Surrogate-model predictions

1. zinc blende ZnS (F-43m), interstitial titanium diffusion, 4+ charge state: ML-estimated DFT (r2SCAN) migration barrier 1.88 eV